Rough figures, taken from calculations and perturbed at random

* ferroelectric orthorhombic hafnium oxide, Ta_Hf–Si_Hf center: approximate hybrid DFT (HSE06) (remark: some electrons of Si_Hf–Ta_Hf(-4) may be the host's own; the host may rearrange around Si_Hf–Ta_Hf(-4)) association energy for Si_Hf (q = -2) + Ta_Hf (q = -2) ⇌ (Si_Hf–Ta_Hf) (q = -4) (> 0 is attractive) 0.06 eV
* zinc-blende GaAs in F-43m, Be on Ga's site next to C on As's site: approximate hybrid DFT (HSE06) association energy for Be_Ga (q = -1) + C_As (q = -1) ⇌ (Be_Ga–C_As) (q = -2) (> 0 is attractive) -0.24 eV
* BN in F-43m, Mg on B's site next to interstitial H: approximate hybrid DFT (HSE06) association energy for Mg_B (q = 0) + H_i (q = +1) ⇌ (Mg_B–H_i) (q = +1) (> 0 is attractive) 1.09 eV
* silicon-I, Te_Si–Au_Si center: approximate hybrid DFT (HSE06) association energy for Fermi energy at the conduction band edge (> 0 is attractive) 1.9 eV